Properties predicted by machine learning for possibly hypothetical materials (not calculations).

Within ML-r²SCAN with HSE06 band edges, yttrium-site magnesium in CaY2S4 (Pnma, No. 62) (remark: further charges may be stable) is found to have a charge-state transition level (0/-) referenced to the VBM of 0.36 eV.
P vacancy in Ca2BiO2(PO4) (Cmc21) was studied in ML-DD-RSH-CAM (remark: further charges may be stable), where its charge-state transition level (0/-) referenced to the VBM equals 2.70 eV.
Within ML-r²SCAN with HSE06 band edges, B on H's site in C12H14N2S6 (P1) (remark: further charges may be stable) is found to have a charge-state transition level (0/-) referenced to the VBM of 2.29 eV.
N on O's site in CaO2 (C2/c) was studied in ML-r²SCAN with HSE06 band edges (remark: further charges may be stable), where its charge-state transition level (0/-) referenced to the VBM equals 2.94 eV.
As vacancy in LiCu4Ga15As10S10 (P-4) was studied in ML-HSE06 (remark: further charges may be stable), where its charge-state transition level (0/-) referenced to the VBM equals 0.69 eV.
Radium-site vanadium in BaRa2Li3Y3O9 (P2_1, No. 4) was studied in ML-DD-RSH-CAM (remark: further charges may be stable), where its charge-state transition level (0/-) referenced to the VBM equals 4.79 eV.
A vacant lithium site in LiZnTiVN4 (I-4, No. 82) was studied in ML-r²SCAN with HSE06 band edges (remark: further charges may be stable), where its charge-state transition level (0/-) referenced to the VBM equals 0.33 eV.
Within ML-HSE06, tellurium-site nitrogen in ScSiTe3 (P-31m, No. 162) (remark: further charges may be stable) is found to have a charge-state transition level (0/-) referenced to the VBM of 0.04 eV.
Within ML-HSE06, Te vacancy in Ag2HgSiTe3Se (Cm) (remark: further charges may be stable) is found to have a charge-state transition level (0/-) referenced to the VBM of 0.65 eV.
Within ML-HSE06, oxygen-site zinc in Ge(SeO3)2 (Pa-3, No. 205) (remark: further charges may be stable) is found to have a charge-state transition level (0/-) referenced to the VBM of 4.26 eV.
Within ML-r²SCAN+rVV10 with HSE06 band edges, antimony-site carbon in Ba3SbP (P6_3/mmc, No. 194) (remark: further charges may be stable) is found to have a charge-state transition level (0/-) referenced to the VBM of 0.90 eV.
Calcium-site gallium in Ca(OH)I (Pnma, No. 62) was studied in ML-r²SCAN+rVV10 with HSE06 band edges (remark: further charges may be stable), where its charge-state transition level (0/-) referenced to the VBM equals 2.67 eV.
Ge on As's site in MgZnSn2As4 (I-4) was studied in ML-HSE06 (remark: further charges may be stable), where its charge-state transition level (0/-) referenced to the VBM equals 0.33 eV.
Within ML-r²SCAN+rVV10 with HSE06 band edges, oxygen-site fluorine in C18H32CdN6O8 (C2, No. 5) (remark: further charges may be stable) is found to have a charge-state transition level (0/-) referenced to the VBM of 4.86 eV.
Radium-site zinc in RaGeF6 (F-43m, No. 216) was studied in ML-r²SCAN with HSE06 band edges (remark: further charges may be stable), where its charge-state transition level (0/-) referenced to the VBM equals 7.25 eV.
P on Si's site in Cu2CdSiTe2Se2 (Fmm2) was studied in ML-HSE06 (remark: further charges may be stable), where its charge-state transition level (0/-) referenced to the VBM equals 1.02 eV.
Within ML-DD-RSH-CAM, tantalum-site tungsten in Sr4Ta2O9 (P6_3/m, No. 176) (remark: further charges may be stable) is found to have a charge-state transition level (0/-) referenced to the VBM of 6.01 eV.
Indium-site tin in ordered In0.125Ga0.875As (F-43m, No. 216) was studied in ML-r²SCAN with HSE06 band edges (remark: further charges may be stable), where its charge-state transition level (0/-) referenced to the VBM equals 1.45 eV.
Within ML-HSE06, a ruthenium antisite on the potassium site in K4Ru2OBr10 (I4/mmm, No. 139) (remark: further charges may be stable) is found to have a charge-state transition level (0/-) referenced to the VBM of 1.42 eV.
Oxygen-site sulfur in tetragonal Zn2TiO4 was studied in ML-HSE06 (remark: further charges may be stable), where its charge-state transition level (0/-) referenced to the VBM equals 4.01 eV.
Within ML-r²SCAN with HSE06 band edges, O vacancy in Y2GeO5 (C2/c) (remark: further charges may be stable) is found to have a charge-state transition level (0/-) referenced to the VBM of 5.45 eV.
Oxygen-site nitrogen in hafnon (HfSiO4) was studied in ML-r²SCAN with HSE06 band edges (remark: further charges may be stable), where its charge-state transition level (0/-) referenced to the VBM equals 2.59 eV.
Tellurium-site nitrogen in CeSbTe3 (P2/m, No. 10) was studied in ML-r²SCAN+rVV10 with HSE06 band edges (remark: further charges may be stable), where its charge-state transition level (0/-) referenced to the VBM equals 0.12 eV.
Within ML-HSE06, a vacant oxygen site in BaHf4(PO4)6 (P-42m, No. 111) (remark: further charges may be stable) is found to have a charge-state transition level (0/-) referenced to the VBM of 6.27 eV.